KAg$_{3}$Al$_{2}$ (Cmcm, #63), (1 1 0) face by ML-DFT (r2SCAN) → surface energy γ 0.68 J/m2
Zr$_{5}$Pb$_{4}$ (Pnma, #62), (1 1 0) face by ML-DFT (r2SCAN) → surface energy γ 1.09 J/m2